These calculated values have been blurred a little, so none is exact

low quartz (SiO2), vacancy of O next to a vacancy of Si
functional: approximate HSE06
transition level above valence band (0/-1): 3.49 eV

3C-SiC, complex of a C atom occupying a Si site and a C atom occupying a Si site
functional: approximate HSE06
location of ε(+1/0) above the valence band edge: 0.9 eV

β-Ga2O3, Ga_i interstitial
functional: approximate HSE06
ε(+3/+1) − E_V: 3.16 eV

monoclinic HfO2 (P21/c), La_Hf substitution paired with a W_Hf substitution
functional: approximate HSE06
energy of the +1/0 transition above the valence band top: 3.01 eV

h-BN, first-neighbour pair formed by the B monovacancy and a vacant N site
functional: approximate HSE06
remark: the host may rearrange around v_B–v_N(+2); the host may rearrange around v_B–v_N(+1)
+2/+1 ionization level above the VBM: 0.1 eV

cubic diamond (C), O_C-P_C complex
functional: approximate HSE06
transition level above valence band (+1/0): 1.98 eV

wurtzite GaN, C on Ga's site next to C on Ga's site
functional: approximate HSE06
+3/+2 thermodynamic level (from VBM): 0.37 eV

HfZrO4 (Pc), complex of a Sc atom occupying a Hf site and a H interstitial, an ordered alloy
functional: approximate HSE06
energy of the +1/0 transition above the valence band top: 0.42 eV